Properties predicted by machine learning

Within ML-DD-RSH-CAM, Cu on Zn's site in Cu2ZnSiSe4 (Pmn21) (remark: further charges may be stable) is found to have an E(0/+) - E_VBM of 0.18 eV.